Estimated by a model fitted to DFT

According to ML-estimated r2SCAN+rVV10, InGaSb2(100) [zincblende (110)] with a MoSe2(0001) overlayer has a work of separation of 0.26 J/m2. According to ML-estimated r2SCAN+rVV10, Si2CN4(100) with a ThS2(011) overlayer has a work of separation of 0.98 J/m2. At the ML-estimated r2SCAN+rVV10 level, Ti3AlC(110) with a Sn(100) overlayer shows a work of separation of 3.33 J/m2. At the ML-estimated r2SCAN+rVV10 level, NbB(010) with a Ti2Se(110) overlayer shows a work of separation of 4.64 J/m2. At the ML-estimated r2SCAN+rVV10 level, Fd-3m ZnAl2O4(110) on P4mm BaTiO3(110) shows a work of separation of 2.82 J/m2. According to ML-estimated r2SCAN+rVV10, the Li(110)–ZrO2(210) (polar orthorhombic hafnia structure) interface (remark: this method failed a lab check: a work of adhesion's change between two substrates) has a work of separation of 1.5 J/m2. According to ML-estimated r2SCAN+rVV10, Bi2Al4O9(010) with a RbIO3(11-20) overlayer has a work of separation of 0.25 J/m2. According to ML-estimated r2SCAN+rVV10, SrZnO2(001) with a NaYS2(10-14) overlayer has a work of separation of 1.13 J/m2. At the ML-estimated r2SCAN+rVV10 level, Li2PdO2(001) with a FeSe2(001) overlayer shows a work of separation of 0.47 J/m2. At the ML-estimated r2SCAN+rVV10 level, ZnTe(110) with a Nb(110) overlayer (remark: this method failed a lab check: work of separation) shows a work of separation of 1.93 J/m2. At the ML-estimated r2SCAN+rVV10 level, Pm-3m TiRe(110) on Fm-3m CoSi2(110) shows a work of separation of 4.88 J/m2. According to ML-estimated r2SCAN+rVV10, MgGeAs2(110) with an YPt3(100) overlayer (remark: this method failed a lab check: work of separation) has a work of separation of 2.79 J/m2.